Estimates, from a fitted model

# ML-estimated volume modulus [GPa]; ML-estimated thermal conductivity [W/(m K)]; ML-estimated mean atomic volume [Å³]; ML-estimated formation enthalpy [eV/at.]; ML-estimated shear modulus [GPa]
P4H4BrNO6 [P6/mmm] is 18.6 2.01 13.4 -1.4 11.8
RbAlGeO4 is 51 2.74 16.1 -2.6 28.9
Fe4Sb2O9 [P-3c1] is 159 4.95 11.2 -1.6 60
TmSbO4 is 166 5.5 12.4 -2.7 72
Tb6I7 is 30.0 1.03 33 -1.3 16.1
LaN2 is 123 10.1 14.4 -1.0 64
Cr2Si3Ti3 is 161 7.7 14.0 -0.66 109
Cu2RhTaO6 is 153 3.70 10.9 -1.6 63